Estimated by a model fitted to DFT

## YRh2(100) [Fd-3m] on a WSi2(001) [I4/mmm] substrate
surrogate r2SCAN+rVV10 results
work of separation per unit area: 4.08 J/m^2

## MnAl(001) [P4/mmm] on an InGaP2(100) [P-4m2] [zincblende (110)] substrate
surrogate r2SCAN+rVV10 results
remark: this method failed a lab check: work of separation
work of separation per unit area: 2.36 J/m^2

## Ni(001) on BaO-ended BaTiO3(001) (cubic perovskite structure)
surrogate r2SCAN+rVV10 results
remark: this method failed a lab check: a work of adhesion's change between two substrates
interface separation energy: 0.77 J/m^2

## V2Se9(110) [C2/c] on a FeSe2(101) [Pnnm] substrate
surrogate r2SCAN+rVV10 results
work of separation per unit area: 0.82 J/m^2

## SrNb4O6(001) [P4/mmm] on an YGe3(001) [Cmcm] substrate
surrogate r2SCAN+rVV10 results
work of separation per unit area: 1.24 J/m^2

## Pm-3m YbIn(111) on Fm-3m Cu(100)
surrogate r2SCAN+rVV10 results
work of separation per unit area: 2.59 J/m^2

## Pm-3m MgAg(110) on Fm-3m LaSe(100)
surrogate r2SCAN+rVV10 results
work of separation per unit area: 1.04 J/m^2

## YSi(010) [Cmcm] on an InGaZnO4(11-20) [R3m] substrate
surrogate r2SCAN+rVV10 results
remark: this method failed a lab check: work of separation
work of separation per unit area: 2.66 J/m^2

## MoC(10-10) [P-6m2] on a Pt3Ge(101) [I4/mcm] substrate
surrogate r2SCAN+rVV10 results
work of separation per unit area: 3.58 J/m^2

## Pm-3m SrHg(100) on C2/m Ni3Sn4(20-1)
surrogate r2SCAN+rVV10 results
work of separation per unit area: 1.97 J/m^2

## Nb(100) [Im-3m] on a Th(111) [Fm-3m] substrate
surrogate r2SCAN+rVV10 results
work of separation per unit area: 3.21 J/m^2

## Cu(100) [Fm-3m] on a Ni3Si(110) [Pm-3m] substrate
surrogate r2SCAN+rVV10 results
work of separation per unit area: 4.18 J/m^2